At the ML-r2SCAN meta-GGA level, SnH2CP2O6 (space group C2/m, #12) shows a specific heat at constant volume at 298 K of 0.570 J/(g K).
According to ML-r²SCAN+U, BaCo2O8V2 (space group I4_1/acd, #142) has a specific heat at constant volume at 298 K of 0.507 J/(g K).
At the ML-r2SCAN meta-GGA level, Cs3Se4 (space group P6_3/m, #176) shows a specific heat at constant volume at 298 K of 0.240 J/(g K).
At the ML-r2SCAN meta-GGA level, As3O9Y (space group Cc, #9) shows a specific heat at constant volume at 298 K of 0.504 J/(g K).
According to ML-r2SCAN meta-GGA, Ba2Al2SiO7 (space group P21) has a specific heat at constant volume at 298 K of 0.455 J/(g K).
At the ML-r2SCAN meta-GGA level, Co3GaAu4 (space group Pmmm) shows a specific heat at constant volume at 298 K of 0.186 J/(g K).
According to ML-r2SCAN meta-GGA, CrSeTe (space group Pmn2_1, #31) has a specific heat at constant volume at 298 K of 0.274 J/(g K).
At the ML-r2SCAN meta-GGA level, NbRhY (space group Pnma, #62) shows a specific heat at constant volume at 298 K of 0.252 J/(g K).
At the ML-r2SCAN meta-GGA level, SnV2O6 (space group Cc) shows a specific heat at constant volume at 298 K of 0.523 J/(g K).
According to ML-r²SCAN+U, CrN10Si4Yb (space group P4/ncc, #130) has a specific heat at constant volume at 298 K of 0.497 J/(g K).
At the ML-r2SCAN meta-GGA level, MnP2 (space group C2/c, #15) shows a specific heat at constant volume at 298 K of 0.545 J/(g K).
At the ML-r2SCAN meta-GGA level, BiDy3S6 (space group P21/m) shows a specific heat at constant volume at 298 K of 0.258 J/(g K).
According to ML-r2SCAN meta-GGA, BMg2N5Sr4 (space group I4/mmm, #139) has a specific heat at constant volume at 298 K of 0.502 J/(g K).
According to ML-r²SCAN+rVV10, AlBeInSe3Te (space group P1, #1) has a specific heat at constant volume at 298 K of 0.304 J/(g K).
According to ML-r2SCAN meta-GGA, AuCuGe2In2Te8 (space group I-4, #82) has a specific heat at constant volume at 298 K of 0.204 J/(g K).
According to ML-r2SCAN meta-GGA, Fe2InO6Y (space group P-1, #2) has a specific heat at constant volume at 298 K of 0.479 J/(g K).
At the ML-r²SCAN+U level, CrO6RhZr (space group P4_2nm, #102) shows a specific heat at constant volume at 298 K of 0.488 J/(g K).
At the ML-r²SCAN+rVV10 level, Ag3CrS4 (space group P-43m, #215) shows a specific heat at constant volume at 298 K of 0.360 J/(g K).
At the ML-r2SCAN meta-GGA level, O9Pb3TiZr2 (space group P3m1, #156) shows a specific heat at constant volume at 298 K of 0.309 J/(g K).
At the ML-r²SCAN+rVV10 level, AgAl10AuS8Se8 (space group P-6m2, #187) shows a specific heat at constant volume at 298 K of 0.416 J/(g K).
According to ML-r2SCAN meta-GGA, CdSe (space group P3_121, #152) has a specific heat at constant volume at 298 K of 0.254 J/(g K).
According to ML-r²SCAN+rVV10, Al2SbP (space group P-4m2) has a specific heat at constant volume at 298 K of 0.423 J/(g K).
According to ML-r2SCAN meta-GGA, CHf2N (space group R-3m, #166) has a specific heat at constant volume at 298 K of 0.202 J/(g K).
According to ML-r2SCAN meta-GGA, BaLuO6RbSe (space group C2/c, #15) has a specific heat at constant volume at 298 K of 0.347 J/(g K).
At the ML-r2SCAN meta-GGA level, B2Be8FeS14 (space group Cm, #8) shows a specific heat at constant volume at 298 K of 0.782 J/(g K).
At the ML-r2SCAN meta-GGA level, ZnRuO4 (space group Pnc2) shows a specific heat at constant volume at 298 K of 0.493 J/(g K).
According to ML-r2SCAN meta-GGA, Na3NbOSe3 (space group Cmc2_1, #36) has a specific heat at constant volume at 298 K of 0.443 J/(g K).
At the ML-r²SCAN+U level, F6Ga2Sr (space group P-31m, #162) shows a specific heat at constant volume at 298 K of 0.585 J/(g K).
According to ML-r2SCAN meta-GGA, C6Sc3Sr (space group P2_1/m, #11) has a specific heat at constant volume at 298 K of 0.596 J/(g K).
At the ML-r2SCAN meta-GGA level, K3VOS3 (space group Cmc21) shows a specific heat at constant volume at 298 K of 0.641 J/(g K).
At the ML-r2SCAN meta-GGA level, AgBiS2 (space group P6_3/mmc, #194) shows a specific heat at constant volume at 298 K of 0.249 J/(g K).